These calculated values have been blurred a little, so none is exact

Within approximate HSE06, a substitutional N impurity at the O site neighboring the O vacancy in rutile GeO2 is found to have a transition level ε(2+/1+) measured from the VBM of 0.94 eV.

Within approximate HSE06, a substitutional C impurity at the Ga site neighboring a substitutional S impurity at the N site in wurtzite GaN (space group P63mc) is found to have a transition level ε(2+/1+) measured from the VBM of 2.53 eV.

A substitutional C impurity at the O site neighboring a substitutional Sr impurity at the Hf site in ferroelectric orthorhombic HfO2 was studied in approximate HSE06 (remark: C_O–Sr_Hf(+5) has rearranged away from the named sites; C_O–Sr_Hf(+5) may not be converged; C_O–Sr_Hf(+4) has rearranged away from the named sites; C_O–Sr_Hf(+4) may not be converged), where its transition level ε(5+/4+) measured from the VBM equals 0.94 eV.

A substitutional N impurity at the O site neighboring the H interstitial in sapphire (Al2O3) was studied in approximate HSE06, where its transition level ε(2+/1+) measured from the VBM equals 1.16 eV.

Within approximate HSE06, Sn on Si's site next to Zr on Si's site in α-quartz SiO2 (space group P3221) is found to have a transition level ε(1+/0) measured from the VBM of 0.85 eV.

Within approximate HSE06, Fe on Ga's site next to Zn on Ga's site in beta-Ga2O3 (space group C2/m) is found to have a transition level ε(1+/0) measured from the VBM of 0.62 eV.

S on a lattice site neighboring the O interstitial in diamond-cubic Ge was studied in approximate HSE06, where its transition level ε(1+/0) measured from the VBM equals 0.21 eV.

Within approximate HSE06, Zr on Sc's site next to a vacancy of O in cubic Sc2O3 (space group Ia-3) is found to have an acceptor ionization energy (0/1−) of 5.82 eV.

Within approximate HSE06, Ca on Zr's site next to N on O's site in monoclinic ZrO2 (space group P21/c) is found to have a transition level ε(2+/1+) measured from the VBM of 1.87 eV.

C on the Si site neighboring C on the Si site in 4H-SiC was studied in approximate HSE06, where its transition level ε(2+/1+) measured from the VBM equals 0.32 eV.

P vacancy in zinc-blende GaP (space group F-43m) was studied in approximate HSE06 (remark: v_P can rearrange into a lower defect), where its transition level ε(1+/1−) measured from the VBM equals 0.84 eV.

A substitutional Be impurity at the B site neighboring the B vacancy in c-BN was studied in approximate HSE06 (remark: Be_B–v_B can rearrange into a lower defect), where its transition level ε(1−/2−) measured from the VBM equals 2.52 eV.

A substitutional Be impurity at the In site neighboring a substitutional O impurity at the P site in ZB InP was studied in approximate HSE06, where its transition level ε(2+/0) measured from the VBM equals 0.47 eV.

Within approximate HSE06, a substitutional Al impurity at the Si site neighboring a substitutional B impurity at the Si site in zircon-type HfSiO4 (remark: Al_Si–B_Si can rearrange into a lower defect) is found to have an acceptor ionization energy (0/1−) of 1.34 eV.

Ga on As's site next to N on As's site in zinc-blende GaAs (space group F-43m) was studied in approximate HSE06, where its transition level ε(1−/2−) measured from the VBM equals 0.81 eV.

Within approximate HSE06, Ga on Si's site next to Sn on Si's site in diamond cubic Si (space group Fd-3m) is found to have an acceptor ionization energy (0/1−) of 0.03 eV.

Within approximate HSE06, N on O's site next to interstitial H in cubic Y2O3 (space group Ia-3) is found to have a transition level ε(0/2−) measured from the VBM of 4.57 eV.

Within approximate HSE06, a substitutional Nb impurity at the Sn site neighboring the Sn vacancy in rutile SnO2 (space group P42/mnm) (remark: the host may rearrange around Nb_Sn–v_Sn(0); Nb_Sn–v_Sn can rearrange into a lower defect) is found to have a transition level ε(0/2−) measured from the VBM of 2.04 eV.

Within approximate HSE06, a substitutional N impurity at the S site neighboring a substitutional O impurity at the S site in 2H-WS2 (remark: N_S–O_S(0) has its parts in two layers) is found to have an acceptor ionization energy (0/1−) of -0.21 eV.